{"formula": "GaNbTi", "sg": "P6_3/mmc", "case": "(10-13) facet", "xc": "ML-r2SCAN", "surface energy γ [J/m^2]": 2.34}
{"formula": "Fe2Pt5Pd", "sg": "I4/mmm", "xc": "ML-r2SCAN", "formation energy [eV atom⁻¹]": -0.27}
{"formula": "GaCu2Hf5C5", "sg": "P4/mmm", "xc": "ML-PBEsol", "bulk modulus B0 [GPa]": 199}
{"formula": "Ag2GeRh4In", "sg": "P4/mmm", "xc": "ML-r2SCAN", "elastic shear modulus [GPa]": 59}
{"formula": "a-SiO2/a-HfO2 interface with Ba–Al oxide interlayer (cation ratio 75:25)", "xc": "ML-r2SCAN", "remark": "a learned potential made the glass; this method failed a lab check; the HfO2 is largely crystalline", "threshold voltage shift [V]": -1.076}
{"formula": "rhombohedral bismuth selenide (0001)/cubic gallium arsenide (111)A heterojunction, fit 2", "xc": "ML-r2SCAN+rVV10 with HSE06 band edges", "valence band offset of the film with respect to the substrate [eV]": -0.95}
{"formula": "SrCu2F8", "sg": "P1", "xc": "ML-r2SCANh", "high-frequency dielectric constant": 2.68}
{"formula": "amorphous Al72Y22C6 alloy", "xc": "ML-r2SCAN", "remark": "a learned potential made the glass", "density [g/cm^3]": 3.69}